# Values estimated by a neural network for possibly hypothetical materials (not first-principles results)

[ML-DFT-r2SCAN] Y₄AlZn₅ (No. 123): reflectance at 633 nm = 53.6 %
[ML-DFT-r2SCAN] Ti₆NbH₅ (No. 65): reflectance at 633 nm = 55.1 %
[ML-r2SCAN+rVV10] PdAuIn₂ (No. 225): reflectance at 633 nm = 71.5 %
[ML-DFT-r2SCAN] Ba₂Ti₄AlGe (No. 164): reflectance at 633 nm = 49.6 %
[ML-DFT-r2SCAN] Sm₃Os₂N₄ (No. 71): reflectance at 633 nm = 42.8 %
[ML-DFT-r2SCAN] La₅Si₂C₂ (No. 55): reflectance at 633 nm = 48.3 %
[ML-r2SCAN+rVV10] Cu₂HgGeTe₃S (No. 8): reflectance at 633 nm = 33.8 %
[ML-DFT-r2SCAN] Ca₂F₃CuSn₄ (No. 166): reflectance at 633 nm = 52.2 %
[ML-DFT-r2SCAN] V₂W₃Cr (No. 12): reflectance at 633 nm = 57.9 %
[ML-DFT-r2SCAN] Ta4GaFe2Pt (P21/m): reflectance at 633 nm = 55.9 %
[ML-DFT-r2SCAN] Pd₄Ir₃Hf (No. 12): reflectance at 633 nm = 66.6 %
[ML-DFT-r2SCAN] PdIr₂ (No. 70): reflectance at 633 nm = 77.7 %
[ML-r2SCAN+rVV10] Cs2Sr3Tl2F2 (Cmcm): reflectance at 633 nm = 42.5 %
[ML-DFT-r2SCAN] Ca9La3Co6Sn25Au7 (C2/m): reflectance at 633 nm = 54.5 %
[ML-DFT-r2SCAN] Ag₁₂Au₃In (No. 123): reflectance at 633 nm = 92.1 %
[ML-DFT-r2SCAN] Hf₆IrGa₂ (No. 189): reflectance at 633 nm = 49.3 %
[ML-DFT-r2SCAN] V₆AuSn (No. 38): reflectance at 633 nm = 55.3 %
[ML-DFT-r2SCAN] Sr₃Ga₅ (No. 63): reflectance at 633 nm = 53.7 %
[ML-DFT-r2SCAN] Ta₂MoCo₉ (No. 123): reflectance at 633 nm = 65.3 %
[ML-DFT-r2SCAN] NdNi₂Sn₂ (No. 129): reflectance at 633 nm = 47.2 %
[ML-r2SCAN+rVV10] La₆Ag₂ON (No. 14): reflectance at 633 nm = 58.3 %
[ML-DFT-r2SCAN] Ti₆Ga₅Cu₂Pd₄ (No. 160): reflectance at 633 nm = 55.9 %
[ML-DFT-r2SCAN] Sm₄V₃N₄O₂ (No. 84): reflectance at 633 nm = 39.2 %
[ML-DFT-r2SCAN] Hf₄PtTa (No. 97): reflectance at 633 nm = 60.1 %